# ML estimates

ML-r2SCAN run on Ag4Sn4(C2O4)3F6 [P-1] finished: rate of change of the band gap with pressure = -124 meV/GPa
ML-r2SCAN run on intermetallic Zr4AlCo13Pt3 [R-3] finished: unscreened Drude plasma energy = 2.35 eV
ML-r²SCAN shifted to the HSE06 gap run on sodium gold selenide (NaAuSe) [Fddd] finished: c-axis refractive index at 589 nm = 2.65
ML-r²SCAN+rVV10 with HSE06 band edges run on yttrium calcium aluminum selenide (YCaAlSe4) [Imma], Co at the Al position (Co_Al), Δμ at the growth limit of lowest defect ΔHf (remark: further charges may be stable) finished: defect formation energy ΔHD,q (q = +2, EF = EV) = 0.96 eV